- GdF3 (space group #160): ML-r2SCAN hole eff. mass (ab plane) 7.5 m₀
- EuFeTeO6 (space group P-31c): ML-r2SCAN+U hole eff. mass (ab plane) 7.0 m₀
- BaSrZn2Sb2O (space group #107): ML-r2SCAN+rVV10 hole eff. mass (ab plane) 0.223 m₀
- C12H24B2F8Na5NdO21 (space group #155): ML-r2SCAN+rVV10 hole eff. mass (ab plane) 26.7 m₀
- RbS2 (space group #122): ML-r2SCAN+rVV10 hole eff. mass (ab plane) 11.3 m₀
- ZnCd4F10 (space group R-3m): ML-r2SCAN+U hole eff. mass (ab plane) 3.5 m₀
- Ba14Np7VCr10O48 (space group #143): ML-r2SCAN+U hole eff. mass (ab plane) 17.2 m₀
- NaLi3GeO4 (space group #88): ML-r2SCAN hole eff. mass (ab plane) 9.7 m₀
- ZnGeTeO6 (space group P312): ML-r2SCAN hole eff. mass (ab plane) 6.2 m₀
- Na4ICl3 (space group #139): ML-r2SCAN+rVV10 hole eff. mass (ab plane) 1.43 m₀
- RbKCaCl4 (space group #107): ML-r2SCAN+rVV10 hole eff. mass (ab plane) 4.6 m₀
- HfOS (space group #129): ML-r2SCAN hole eff. mass (ab plane) 0.45 m₀
- KAgC2 (space group P4/mmm): ML-r2SCAN hole eff. mass (ab plane) 1.87 m₀
- SrAgAs (space group P-6m2): ML-r2SCAN+rVV10 hole eff. mass (ab plane) 0.152 m₀
- Sc2(CN2)3 (space group #167): ML-r2SCAN hole eff. mass (ab plane) 3.8 m₀
- KSrLaF6 (space group #143): ML-r2SCAN hole eff. mass (ab plane) 13.7 m₀
- TlSrF3 (space group #161): ML-r2SCAN hole eff. mass (ab plane) 5.9 m₀
- Y2POF (space group P3m1): ML-r2SCAN+rVV10 hole eff. mass (ab plane) 0.74 m₀
- Rb3I2F (space group P42): ML-r2SCAN+rVV10 hole eff. mass (ab plane) 3.08 m₀
- Y2OSeF2 (space group #176): ML-r2SCAN hole eff. mass (ab plane) 5.2 m₀
- Hf3US4Cl3O9 (space group #161): ML-r2SCAN+rVV10 hole eff. mass (ab plane) 24.2 m₀
- Li2ThSn3P4 (space group #98): ML-r2SCAN+rVV10 hole eff. mass (ab plane) 0.52 m₀
- Ba2YSbO6 (space group #148): ML-r2SCAN hole eff. mass (ab plane) 2.98 m₀
- HfMo2O8 (space group #164): ML-r2SCAN+rVV10 hole eff. mass (ab plane) 4.4 m₀